C9H14F6N2O4 in P2_1 | ML-r²SCAN+rVV10 | hole mass 14.5 m_e
TcF6 in Pnma | ML-r²SCAN+rVV10 | hole mass 22.0 m_e
YAgSnS3 in Pnma | ML-r²SCAN | hole mass 0.94 m_e
Na16H16S26N2O13 in C2 | ML-r²SCAN+rVV10 | hole mass 12.7 m_e
TiH3C7SO6 in P21/c | ML-r²SCAN+rVV10 | hole mass 6.0 m_e
ErW2AsO9 in C2/c | ML-r²SCAN | hole mass 10.0 m_e
BiTa7O19 in P-6c2 | ML-r²SCAN+rVV10 | hole mass 4.8 m_e
Ga5O6N in C2/m | ML-r²SCAN+rVV10 | hole mass 2.90 m_e